| Crystal | Symmetry | Case | Functional | Remark | Result |
|---|---|---|---|---|---|
| Li4LuAlF10 | C2/c | - | ML-r2SCAN | - | high-frequency dielectric constant ε∞ 2.03 |
| (001)-oriented Rb2MoSe2S surface | C2/m | - | ML-r²SCAN+rVV10 | - | ionization energy 3.63 eV |
| Hg2SnSiN4 | I-4 | P on the N site | ML-r²SCAN+rVV10 with HSE06 band edges | further charges may be stable | acceptor ionization energy (-1/0) 1.39 eV |
| In0.5625Al0.4375As–In0.1875Al0.8125As0.625Sb0.375 heterointerface, (001) orientation, at the in-plane lattice constant of GaAs | - | - | ML-HSE06+SOC | this method failed a lab check | valence-band edge of In0.5625Al0.4375As above that of In0.1875Al0.8125As0.625Sb0.375 -0.34 eV |
| (01-12)-oriented La2CCl surface | R-3m | - | ML-RPBE | - | N adsorption energy (RPBE) -1.34 eV |
| KPbClF2 | Cmc21 | - | ML-r2SCAN | - | effective mass of holes 2.35 m_e |
| Sr2SnO(PO4)2 | C2/c | at T = 300 K | ML-r2SCAN | - | κL (isotopically pure) 1.67 W/(m K) |
| Sr0.74N0.2H0.06 glass (mass density 2.348 g cm⁻³) | - | - | ML-r²SCAN+rVV10 | a learned potential made the glass | modulus of elasticity in tension 31.4 GPa |
| LiPrTe2 | I4/mcm | - | ML-HSE06 | 4f levels left out | predicted Eg 0.76 eV |
| Hg0.125Mg0.875Se0.25Te0.75–In0.875Al0.125Sb heterointerface, (001) orientation, at the in-plane lattice constant of CdTe | - | - | ML-HSE06+SOC | this method failed a lab check | valence-band edge of Hg0.125Mg0.875Se0.25Te0.75 above that of In0.875Al0.125Sb -1.20 eV |
| AlGaN2(0001) with an Ir2Si overlayer | - | - | ML-r²SCAN with HSE06 band edges | this method failed a lab check | n-type barrier height 2.06 eV |
| Ge(111) with a ScPt3 overlayer | - | - | ML-r2SCAN | - | interface energy 0.37 J m-2 |
| GaP/Al0.3125Ga0.6875P on GaP(110) | - | - | ML-HSE06+SOC | this method failed a lab check | valence-band edge of GaP above that of Al0.3125Ga0.6875P 0.18 eV |
| PaHfTc2 | Fm-3m | - | ML-r²SCAN+rVV10 | - | formation energy from the elements -0.35 eV atom⁻¹ |
| MgAl2O4(100) grown on Mg2Sn(110) | - | - | ML-r²SCAN+rVV10 with HSE06 band edges | - | valence-band edge of MgAl2O4 above that of Mg2Sn -5.22 eV |
| YNi3 on InGaAs2(110) | - | - | ML-r2SCAN | - | interface energy -0.27 J m-2 |
| Ge0.9375Sn0.0625–Si0.96875Ge0.03125 heterointerface, (110) orientation, at the in-plane lattice constant of Si | - | - | ML-HSE06+SOC | this method failed a lab check | conduction-band edge of Si0.96875Ge0.03125 above that of Ge0.9375Sn0.0625 0.03 eV |
| (010)-oriented Mn4AuB4 surface | Immm | - | ML-PBEsol | - | specific surface energy 1.89 J m-2 |
| Hg0.3125Cd0.6875Te/Zn0.3125Cd0.6875Se0.125Te0.875 on CdTe(001) | - | - | ML-HSE06+SOC | this method failed a lab check | conduction-band edge of Zn0.3125Cd0.6875Se0.125Te0.875 above that of Hg0.3125Cd0.6875Te 0.37 eV |
| Rh | Fm-3m | dilute Al solute | ML-r2SCAN | - | heat of solution with respect to the pure elemental solute -2.01 eV |
| CdSb4Te7 | P-3m1 | - | ML-r²SCAN+rVV10 | - | formation energy from the elements -0.17 eV atom⁻¹ |
| Ge2TeSe | P21/m | - | ML-r2SCAN | - | formation energy from the elements -0.09 eV atom⁻¹ |
| Ba4PdGa4 | P4_2/nmc | - | ML-r2SCAN | without LO-TO splitting | highest phonon wavenumber at q = 0 (without LO–TO splitting) 203 1/cm |
| In0.125Ga0.875As–AlAs0.125P0.875 heterointerface, (001) orientation, at the in-plane lattice constant of GaP | - | - | ML-HSE06+SOC | this method failed a lab check | conduction-band edge of AlAs0.125P0.875 above that of In0.125Ga0.875As -0.38 eV |